Rough figures, taken from calculations and perturbed at random

Crystal; Case; Functional; Binding energy for H_i′ + H_i′ ⇌ (H_i-H_i)′′ (energy cost of separating the pair) [eV]
rock salt MgO; interstitial H neighboring interstitial H; approximate HSE06; 0.15